Machine-learning estimates, not calculations

Compound & Method & Remark & Result \\
\hline
Al (100) (Fm-3m)/NaInSe2 (11-20) (R-3m) stack & ML-estimated r2SCAN+rVV10 & this method failed a lab check: work of separation & work of separation (WoS) 0.88 J/m2 \\
PrMg (100) (Pm-3m)/FeRh (100) (Pm-3m) stack & ML-estimated r2SCAN+rVV10 & - & work of separation (WoS) 3.07 J/m2 \\
Sb2Te (0001) (P-3m1)/NbSb2 (20-1) (C2/m) stack & ML-estimated r2SCAN+rVV10 & - & work of separation (WoS) 0.54 J/m2 \\
VN (110) covered by CoAl (110) & ML-estimated r2SCAN+rVV10 & this method has passed no lab check, and failed one on pairs that react & interfacial cleavage energy 3.58 J/m2 \\
P-3m1 MgCl2(0001) on Fd-3m MgRh2O4(111) & ML-estimated r2SCAN+rVV10 & - & work of separation (WoS) 0.52 J/m2 \\
RhTe (10-10) (P63/mmc)/HfN (100) (Fm-3m) stack & ML-estimated r2SCAN+rVV10 & - & work of separation (WoS) 1.55 J/m2 \\
PtGe2 (010) (Pnnm)/CoAl2O4 (100) (Fd-3m) stack & ML-estimated r2SCAN+rVV10 & this method failed a lab check: work of separation & work of separation (WoS) 1.7 J/m2 \\
Rb3AuO (100) (Pm-3m)/BaMoO4 (001) (I41/a) stack & ML-estimated r2SCAN+rVV10 & - & work of separation (WoS) 0.68 J/m2 \\
P63/mmc Hf(0001) on R-3m RbSmS2(0001) & ML-estimated r2SCAN+rVV10 & this method failed a lab check: work of separation & work of separation (WoS) 0.33 J/m2 \\
CoAl (110) (Pm-3m)/ZnGeAs2 (110) (I-42d) stack & ML-estimated r2SCAN+rVV10 & this method failed a lab check: work of separation & work of separation (WoS) 2.05 J/m2 \\
K (110) (Im-3m)/InP (100) (F-43m) stack & ML-estimated r2SCAN+rVV10 & this method failed a lab check: work of separation & work of separation (WoS) 1.22 J/m2 \\
MgCO3 (10−14) covered by Sr (001) & ML-estimated r2SCAN+rVV10 & this method failed a lab check: a work of adhesion's change between two substrates & interfacial cleavage energy 0.63 J/m2 \\